C22H18N4O6 (-111) [P-1]; ML-r2SCAN+rVV10; surface energy 0.16 J/m2
HgI2 [P-3m1], (0001) surface; ML-r2SCAN+rVV10; surface energy 0.12 J/m2
Zn5SeS4 [R3m], (02-21) surface; ML-r2SCAN+rVV10; surface energy 0.75 J/m2
Zr8Ti3Si10Ge (011) [P-1]; ML-r2SCAN; surface energy 1.84 J/m2
BaCeTe4 (010) [C2/m]; ML-r2SCAN; surface energy 0.34 J/m2
Na2MgTe2 (001) [Ibam]; ML-r2SCAN; surface energy 0.24 J/m2
NiCd2 (30-31) [P63/mmc]; ML-r2SCAN; surface energy 0.96 J/m2
Sr8PdPt2 (111) [C2/m]; ML-r2SCAN; surface energy 0.40 J/m2